{"formula": "BaTiO3 (100) [Amm2]/LaBO3 (101) [Pnma] stack", "xc": "ML-r2SCAN+rVV10 with HSE06 band edges", "valence-band edge of BaTiO3 above that of LaBO3 [eV]": 0.40}
{"formula": "Al2TiO5 (010) [Cmcm]/CaCrO4 (100) [I41/amd] stack", "xc": "ML-r2SCAN+rVV10 with HSE06 band edges", "valence-band edge of Al2TiO5 above that of CaCrO4 [eV]": 0.23}
{"formula": "BaSrTi2O6 (100) [I4mm] [perovskite (110)]/CuInS2 (110) [I-42d] stack", "xc": "ML-r2SCAN+rVV10 with HSE06 band edges", "valence-band edge of BaSrTi2O6 above that of CuInS2 [eV]": -2.44}
{"formula": "GeTe (111) [Fm-3m]/Y2SiO5 (20-1) [C2/c] stack", "xc": "ML-r2SCAN+rVV10 with HSE06 band edges", "valence-band edge of GeTe above that of Y2SiO5 [eV]": 4.08}
{"formula": "Ca2Ge (001) [Pnma]/GaP (110) [F-43m] stack", "xc": "ML-r2SCAN+rVV10 with HSE06 band edges", "valence-band edge of Ca2Ge above that of GaP [eV]": 0.93}
{"formula": "Fm-3m KF(100) on Pnma Sb2Se3(100)", "xc": "ML-r2SCAN+rVV10 with HSE06 band edges", "valence-band edge of KF above that of Sb2Se3 [eV]": -2.77}
{"formula": "I41/amd ZrSiO4(110) on I-42m Ag2ZnSnS4(001)", "xc": "ML-r2SCAN+rVV10 with HSE06 band edges", "valence-band edge of ZrSiO4 above that of Ag2ZnSnS4 [eV]": -4.38}
{"formula": "Fm-3m RbF(100) on Imma NiFe2O4(100) [spinel (110)]", "xc": "ML-r2SCAN+rVV10 with HSE06 band edges", "valence-band edge of RbF above that of NiFe2O4 [eV]": -2.56}
{"formula": "SrF2 (110) [Fm-3m]/BaAgSb (10-12) [P63/mmc] stack, fit 3", "xc": "ML-r2SCAN+rVV10 with HSE06 band edges", "valence-band edge of SrF2 above that of BaAgSb [eV]": -6.76}
{"formula": "Pbcn BiVO4(010) on C2/c GdNbO4(010)", "xc": "ML-r2SCAN+rVV10 with HSE06 band edges", "remark": "4f levels left out", "valence-band edge of BiVO4 above that of GdNbO4 [eV]": 0.43}
{"formula": "CaNb2O4 (100) [Pbcm]/BaHCl (001) [P4/nmm] stack", "xc": "ML-r2SCAN+rVV10 with HSE06 band edges", "valence-band edge of CaNb2O4 above that of BaHCl [eV]": 3.29}
{"formula": "CdS (111)A [F-43m]/Si (111) [Fd-3m] stack", "xc": "ML-r2SCAN+rVV10 with HSE06 band edges", "valence-band edge of CdS above that of Si [eV]": -1.28}
{"formula": "BaBr2 (001) [Pnma]/Cu3VSe4 (100) [P-43m] stack", "xc": "ML-r2SCAN+rVV10 with HSE06 band edges", "valence-band edge of BaBr2 above that of Cu3VSe4 [eV]": -1.45}
{"formula": "ZrO2 (100) [P42/nmc]/ZnCr2O4 (110) [Fd-3m] stack", "xc": "ML-r2SCAN+rVV10 with HSE06 band edges", "valence-band edge of ZrO2 above that of ZnCr2O4 [eV]": -1.30}
{"formula": "Cu3NbSe4 (110) [P-43m]/Al2O3 (01-12) [R-3c] stack", "xc": "ML-r2SCAN+rVV10 with HSE06 band edges", "valence-band edge of Cu3NbSe4 above that of Al2O3 [eV]": 3.01}
{"formula": "LiCoO2 (0001) [R-3m]/TiO2 (112) [I41/amd] stack", "xc": "ML-r2SCAN+rVV10 with HSE06 band edges", "valence-band edge of LiCoO2 above that of TiO2 [eV]": 1.99}